# Approximate values from a learned model

| formula | theory | remark | Schottky barrier Φn [eV] |
|---|---|---|---|
| MoNi3 on top of CdSe(000-1) | ML-r²SCAN with HSE06 band edges | this method failed a lab check | 0.22 |
| ZrRu on top of GaAs(110) | ML-r²SCAN with HSE06 band edges | this method failed a lab check | 0.45 |
| Sb on top of AlGaN2(0001) | ML-r²SCAN with HSE06 band edges | this method failed a lab check | 1.30 |
| VRh on CdTe(110) | ML-r²SCAN with HSE06 band edges | this method failed a lab check | 0.07 |
| PdSn on Ga2AsSb(001) | ML-r²SCAN with HSE06 band edges | this method failed a lab check | 0.17 |
| Hf2Ga on Ge(110) | ML-r²SCAN with HSE06 band edges | this method failed a lab check | 0.49 |
| PdTe2 on top of GaN(10-10) | ML-r²SCAN with HSE06 band edges | this method failed a lab check | 1.23 |
| Nb3Au on top of Ge(111) | ML-r²SCAN with HSE06 band edges | this method failed a lab check | 0.50 |
| HfC on top of SiGe(001) | ML-r²SCAN with HSE06 band edges | this method failed a lab check | 0.56 |
| ZrRu2 on top of c-BN(110) | ML-r²SCAN with HSE06 band edges | this method failed a lab check | 2.90 |
| Y2C on top of 4H-SiC(000-1) | ML-r²SCAN with HSE06 band edges | this method failed a lab check | 2.42 |
| Pt3Ga on c-BN(001) | ML-r²SCAN with HSE06 band edges | this method failed a lab check | 3.48 |
| YIr2 on top of Ga2AsP(001) | ML-r²SCAN with HSE06 band edges | this method failed a lab check | 0.79 |
| LaRh2 on AlN(10-10) | ML-r²SCAN with HSE06 band edges | this method failed a lab check | 3.11 |
| La2Sb on top of Si(111) | ML-r²SCAN with HSE06 band edges | this method failed a lab check | 0.31 |
| YPd3 on Si(110), with segregated Au | ML-r²SCAN with HSE06 band edges | this method failed a lab check | 0.61 |
| YH2 on top of AlGaAs2(110) | ML-r²SCAN with HSE06 band edges | this method failed a lab check | 0.64 |
| TaRu on top of GaAs(110) | ML-r²SCAN with HSE06 band edges | this method failed a lab check | 0.59 |
| ScGa2 on top of β-Ga2O3(100) | ML-r²SCAN with HSE06 band edges | this method failed a lab check | 0.00 |
| YSe on top of F-terminated diamond(001) | ML-r²SCAN with HSE06 band edges | this method failed a lab check | 0.53 |
| YPd3 on top of AlN(10-10) | ML-r²SCAN with HSE06 band edges | this method failed a lab check | 2.76 |
| Co2Si on top of Si(001), with B segregated at the interface | ML-r²SCAN with HSE06 band edges | this method failed a lab check | 0.64 |
| Mg2Er on top of AlSb(001) | ML-r²SCAN with HSE06 band edges | this method failed a lab check; 4f levels left out | 0.66 |
| Nb5Te4 on top of InP(110) | ML-r²SCAN with HSE06 band edges | this method failed a lab check | 0.38 |